Compound & Space group & Functional & Result \\
\hline
hexagonal Ba$_{3}$Se$_{2}$O$_{9}$ & P6$_{3}$/mmc & ML-DFT (r2SCAN) & electronic part of the relative permittivity (ε$_{el}$) 3.46 \\
monoclinic RbSn$_{16}$C$_{5}$O$_{25}$ & P2$_{1}$/c & ML-DFT (r2SCAN) & r2SCAN-calculated ε$_{inf}$ 4.78 \\
monoclinic ordered Hf$_{0.5}$Zr$_{0.5}$O$_{2}$ & Pm & ML-DFT (r2SCAN) & electronic part of the relative permittivity (ε$_{el}$) 4.82 \\
monoclinic P$_{15}$S$_{2}$ & Pc & ML-hybrid DFT (HSE06) & electronic part of the relative permittivity (ε$_{el}$) 8.1 \\
triclinic K$_{8}$SnGeTe$_{4}$Se$_{4}$ & P$\bar{1}$ & ML-hybrid DFT (HSE06) & electronic part of the relative permittivity (ε$_{el}$) 4.17 \\
monoclinic Cu$_{7}$HgW$_{8}$O$_{32}$ & C2 & ML-r2SCAN+U and HSE06 & electronic part of the relative permittivity (ε$_{el}$) 4.75 \\
rhombohedral As$_{2}$S$_{2}$O & R$\bar{3}$m & ML-hybrid DFT (HSE06) & electronic part of the relative permittivity (ε$_{el}$) 11.5 \\
triclinic CuP$_{4}$O$_{11}$ & P$\bar{1}$ & ML-hybrid DFT (HSE06) & electronic part of the relative permittivity (ε$_{el}$) 2.47 \\
triclinic BaZn(O$_{2}$)$_{2}$ & P$\bar{1}$ & ML-PBE0 & electronic part of the relative permittivity (ε$_{el}$) 3.04 \\
triclinic Cd$_{2}$HgGaSi$_{2}$As$_{5}$Se & P1 & ML-HSEsol & electronic part of the relative permittivity (ε$_{el}$) 10.3 \\
orthorhombic RbLuF$_{4}$ & Pnma & ML-DFT (r2SCAN) & electronic part of the relative permittivity (ε$_{el}$) 2.24 \\
triclinic CuNi$_{2}$IrO$_{6}$ & P1 & ML-hybrid DFT (HSE06) & electronic part of the relative permittivity (ε$_{el}$) 9.9 \\